Q: What does ML-DFT-r2SCAN give for intermetallic Ca₂AuGa₃ in Pmm2?
A: The hydrostatic bulk modulus is 54 GPa.

Task: estimate the ML-DFT-r2SCAN result for Y2CuSi3 in Fmmm.
Answer: rms Fermi velocity 5.27 ×10⁵ m/s

Q: What does ML-DFT-r2SCAN give for amorphous Fe₇Hf₁₇P₁₄Zr₆₂ alloy (remark: a learned potential made the glass)?
A: The mean coordination is 12.1.

Task: estimate the ML-DFT-r2SCAN result for the terbium thulium palladium oxide Tb₂Tm₄Pd₆O₂₁ in Fmm2 (evaluated at temperature T = 300 K).
Answer: tunnelling percent of conductivity 9.8